Neural-network predictions for known or invented materials (not first-principles results)

When Ba3Sb2P [P-62m] is calculated with ML-r2SCAN+rVV10, the vibrational free energy at 200 K is -20.0 meV/atom.
When TiTeF6 [Fm-3m] is calculated with ML-r²SCAN, the vibrational free energy at 200 K is 21.5 meV/atom.
We ran ML-r²SCAN on Lu3InO6 [R-3] and found that its vibrational free energy at 200 K is 45.3 meV/atom.
When LiCuF6 [R-3] is calculated with ML-r²SCAN, the vibrational free energy at 200 K is 48.0 meV/atom.
We ran ML-r²SCAN on Sr3V2O3S4 [P63] and found that its vibrational free energy at 200 K is 28.3 meV/atom.
We ran ML-r2SCAN+rVV10 on Cu2HgGeTeS2O [I4mm] and found that its vibrational free energy at 200 K is 6.5 meV/atom.
We ran ML-r²SCAN on Be2PtAl3S8 [R-3m] and found that its vibrational free energy at 200 K is 44.1 meV/atom.
We ran ML-r²SCAN on FeSi12 [Cc] and found that its vibrational free energy at 200 K is 51.5 meV/atom.
We ran ML-r²SCAN on Fe3Ru [Fm-3m] and found that its vibrational free energy at 200 K is 22.0 meV/atom.
When FeScSi2O7 [C2] is calculated with ML-r2SCAN+U, the vibrational free energy at 200 K is 81.2 meV/atom.
When Mg2(PO4)(OH) [P-1] is calculated with ML-r²SCAN, the vibrational free energy at 200 K is 108.7 meV/atom.
We ran ML-r²SCAN on Ti29N30 [P3m1] and found that its vibrational free energy at 200 K is 69.7 meV/atom.
When ZnMnB2N5 [P-1] is calculated with ML-r2SCAN+U, the vibrational free energy at 200 K is 100.1 meV/atom.
When Li3Cu12AgCl28 [F-43m] is calculated with ML-r²SCAN, the vibrational free energy at 200 K is 8.1 meV/atom.
When Pt5Si [Cmmm] is calculated with ML-r²SCAN, the vibrational free energy at 200 K is -5.4 meV/atom.
When La2Y3Ag5S10 [I41md] is calculated with ML-r²SCAN, the vibrational free energy at 200 K is -1.2 meV/atom.
When hexagonal perovskite RbNiCl3 is calculated with ML-r2SCAN+U+rVV10, the vibrational free energy at 200 K is -2.7 meV/atom.
We ran ML-r²SCAN on In2Ge2O7 [P43212] and found that its vibrational free energy at 200 K is 60.4 meV/atom.
When KAu(BrO3)4 [P1] is calculated with ML-r²SCAN, the vibrational free energy at 200 K is 46.9 meV/atom.
When Cu2HgSnTeS3 [Cm] is calculated with ML-r2SCAN+rVV10, the vibrational free energy at 200 K is -1.6 meV/atom.
When Ag2S5 [Cc] is calculated with ML-r2SCAN+rVV10, the vibrational free energy at 200 K is 6.8 meV/atom.
We ran ML-r2SCAN+rVV10 on Sn3SeO3 [P21/m] and found that its vibrational free energy at 200 K is 24.8 meV/atom.
We ran ML-r2SCAN+rVV10 on CoGeTe3 [R-3] and found that its vibrational free energy at 200 K is -1.3 meV/atom.
When HfZrV4Cd2O16 [I-4m2] is calculated with ML-r²SCAN, the vibrational free energy at 200 K is 59.5 meV/atom.